Properties predicted by machine learning for possibly hypothetical materials (not first-principles results):

trigonal sodium lutetium tin nitride NaLu6Sn2N9 (P-31m) (carriers: electrons) was studied in ML-HSE06 with spin-orbit coupling where it matters, over all directions, where its average electron effective mass equals 0.37 m0.

cubic francium rubidium antimonide Fr2RbSb (F-43m) was studied in ML-r²SCAN+rVV10, where its average electron effective mass equals 0.153 m0.

monoclinic nickel vanadium fluoride NiV2F12 (P21) was studied in ML-r²SCAN+U, where its average electron effective mass equals 23.8 m0.

monoclinic lithium molybdenum fluoride LiMoF6 (C2/m) was studied in ML-r²SCAN+U, where its average electron effective mass equals 16.0 m0.

SnSi2O5 (C2) was studied in ML-r²SCAN+rVV10, where its average electron effective mass equals 1.05 m0.

monoclinic C6H4Li2N4 (P21/c) was studied in ML-r²SCAN+rVV10, where its average electron effective mass equals 4.1 m0.

Within ML-r²SCAN+rVV10, tetragonal calcium indium telluride CaIn2Te4 (P4/nbm) is found to have an average electron effective mass of 0.255 m0.

C4H2CdCl2O2 (C2/c) was studied in ML-r²SCAN+rVV10, where its average electron effective mass equals 3.1 m0.

Within ML-DFT-r2SCAN, monoclinic ordered MgTa0.25Nb1.75V2O11 (C2/c) is found to have an average electron effective mass of 2.30 m0.

Within ML-r²SCAN+U, orthorhombic cesium titanium fluoride CsTi2F7 (Cmmm) is found to have an average electron effective mass of 4.9 m0.

Within ML-r²SCAN+rVV10, hexagonal ordered W0.75Mo0.25SeS (P-6m2) is found to have an average electron effective mass of 0.53 m0.

Within ML-r²SCAN+U, monoclinic manganese vanadium tungsten oxide MnV3W3O18 (P2/c) is found to have an average electron effective mass of 4.9 m0.

Within ML-DFT-r2SCAN, tetragonal barium silver bromide BaAg2Br8 (I-4) is found to have an average electron effective mass of 3.5 m0.

rhombohedral barium nickel molybdenum oxide BaNiMo2O8 (R-3) was studied in ML-r²SCAN+U, where its average electron effective mass equals 8.8 m0.

Within ML-r²SCAN+rVV10, monoclinic francium sodium actinium iodide Fr2NaAcI6 (P21) is found to have an average electron effective mass of 0.74 m0.

Within ML-r²SCAN, without spin-orbit coupling, over all directions, monoclinic ordered Mg0.5Cd0.5GeAs0.5P1.5 (C2) is found to have an average electron effective mass of 0.215 m0.